Surrogate-model predictions

ML-estimated r2SCAN+rVV10 gives the MoN (10−11)–Zr (0001) interface (remark: this method has passed no lab check, and failed one on pairs that react) a W_sep of 4.5 J/m^2.
ML-estimated r2SCAN+rVV10 gives the polar orthorhombic hafnia-structured ZrO2 (210)–Cd (0001) interface (remark: this method failed a lab check: a work of adhesion's change between two substrates) a W_sep of 0.66 J/m^2.
ML-estimated r2SCAN+rVV10 gives the In (001)/Pt2Si (112) interface a W_sep of 2.4 J/m^2.
ML-estimated r2SCAN+rVV10 gives the NbAs (103)/ZrW2 (110) interface a W_sep of 3.71 J/m^2.
ML-estimated r2SCAN+rVV10 gives the MnGa (001)/PdSi (011) interface a W_sep of 3.05 J/m^2.
ML-estimated r2SCAN+rVV10 gives the β-gallia-structured Ga2O3 (100)–V (110) interface (remark: this method failed a lab check: a work of adhesion's change between two substrates) a W_sep of 2.46 J/m^2.
ML-estimated r2SCAN+rVV10 gives the Zr2Ni (110)/PtIn2 (110) interface a W_sep of 2.88 J/m^2.
ML-estimated r2SCAN+rVV10 gives the Sn2S3 (001)/CuPN2 (100) interface a W_sep of 1.03 J/m^2.